Surrogate-model predictions

{"compound": "P6/mmm LaZn5(11-21) on R-3m Bi(01-12)", "method": "ML-predicted r2SCAN+rVV10", "work of separation [J/m²]": 1.54}
{"compound": "film of YSi₂(001) [I4₁/amd] on TbZn(110) [Pm3̄m]", "method": "ML-predicted r2SCAN+rVV10", "work of separation [J/m²]": 2.31}
{"compound": "R-3c LaAlO3(10-14) on F-43m CuI(110)", "method": "ML-predicted r2SCAN+rVV10", "work of separation [J/m²]": 0.61}
{"compound": "film of PtIn₂(111) [Fm3̄m] on CuAlS₂(110) [I4̄2d]", "method": "ML-predicted r2SCAN+rVV10", "remark": "this method failed a lab check: work of separation", "work of separation [J/m²]": 0.79}
{"compound": "film of Bi₂O₂Te(103) [I4/mmm] on PbTe(111) [Fm3̄m]", "method": "ML-predicted r2SCAN+rVV10", "work of separation [J/m²]": 0.37}
{"compound": "film of TiGa₃(112) [I4/mmm] on PtAl(110) [P2₁3]", "method": "ML-predicted r2SCAN+rVV10", "work of separation [J/m²]": 2.7}
{"compound": "film of ZrPtGe(001) [Pnma] on TiO₂(101) [I4₁/amd]", "method": "ML-predicted r2SCAN+rVV10", "remark": "this method failed a lab check: work of separation", "work of separation [J/m²]": 1.12}
{"compound": "I41/amd YSi2(001) on P63/mmc Mg(0001)", "method": "ML-predicted r2SCAN+rVV10", "work of separation [J/m²]": 1.79}